Surrogate-model predictions

With ML-r²SCAN+rVV10, we obtain for TiAl (101) on Pt₃Si (11-1) a work of separation of 4.52 J/m². With ML-r²SCAN+rVV10, we obtain for YSi (001) on Ta₂C (0001) a work of separation of 3.21 J/m².